La37S51Te12 glass by ML-r2SCAN+rVV10 (remark: a learned potential made the glass) -> ρ 5.34 g/cc
44.1Nb2O5–42.5TiO2–13.4La2O3 glass (mol%) by ML-r2SCAN+rVV10 (remark: a learned potential made the glass) -> ρ 4.73 g/cc
glassy Ni91Nb9 by ML-r²SCAN (remark: a learned potential made the glass) -> ρ 9.07 g/cc
amorphous Si78Zr13Al6B3 oxynitride with 35% N by ML-r2SCAN+rVV10 (remark: a learned potential made the glass) -> ρ 2.99 g/cc
55BaO–45HfO2 glass (mol%) by ML-r2SCAN+rVV10 (remark: a learned potential made the glass) -> ρ 6.78 g/cc
amorphous Zn64Cu28Si8 oxide by ML-r2SCAN+rVV10 (remark: a learned potential made the glass) -> ρ 5.23 g/cc
58ZnO–18.3Ga2O3–23.7TiO2 glass (mol%) by ML-r2SCAN+rVV10 (remark: a learned potential made the glass) -> ρ 5.06 g/cc
amorphous La44Ta42Hf8Mg6 oxide by ML-r2SCAN+rVV10 (remark: a learned potential made the glass) -> ρ 7.25 g/cc
Te20As19Si20S41 glass by ML-r2SCAN+rVV10 (remark: a learned potential made the glass) -> ρ 3.23 g/cc
37.3Ta2O5–41.3PbO–21.4Bi2O3 glass (mol%) by ML-r2SCAN+rVV10 (remark: a learned potential made the glass) -> ρ 8.21 g/cc
amorphous In4Te96 by ML-r2SCAN+rVV10 (remark: a learned potential made the glass) -> ρ 5.79 g/cc
amorphous W71P19Pd10 by ML-r²SCAN (remark: a learned potential made the glass) -> ρ 15.82 g/cc
Al21Se68S11 glass by ML-r2SCAN+rVV10 (remark: a learned potential made the glass) -> ρ 3.76 g/cc
55.3ZrO2–21.3TiO2–17HfO2–6.4Y2O3 glass (mol%) by ML-r2SCAN+rVV10 (remark: a learned potential made the glass) -> ρ 5.87 g/cc
amorphous Hf68Si26Sr6 oxide by ML-r2SCAN+rVV10 (remark: a learned potential made the glass) -> ρ 7.22 g/cc
Sb20As22Se58 glass by ML-r2SCAN+rVV10 (remark: a learned potential made the glass) -> ρ 4.84 g/cc
Y46Te27S27 glass by ML-r2SCAN+rVV10 (remark: a learned potential made the glass) -> ρ 5.09 g/cc
66.7B2O3–24.6SiO2–8.8Ta2O5 glass (mol%) by ML-r2SCAN+rVV10 (remark: a learned potential made the glass) -> ρ 2.66 g/cc
72.2MgO–24.7GeO2–3.1P2O5 glass (mol%) by ML-r2SCAN+rVV10 (remark: a learned potential made the glass) -> ρ 3.54 g/cc
Si0.72B0.28O1.353N0.338 glass by ML-r2SCAN+rVV10 (remark: a learned potential made the glass) -> ρ 2.23 g/cc
Sb25Se57Te18 glass by ML-r2SCAN+rVV10 (remark: a learned potential made the glass) -> ρ 5.23 g/cc
glassy Fe62Co20B10P8 by ML-r²SCAN (remark: a learned potential made the glass) -> ρ 7.51 g/cc
amorphous Ba44Ti32Hf24 oxide by ML-r2SCAN+rVV10 (remark: a learned potential made the glass) -> ρ 5.69 g/cc
amorphous Zn53Sr47 oxide by ML-r2SCAN+rVV10 (remark: a learned potential made the glass) -> ρ 4.95 g/cc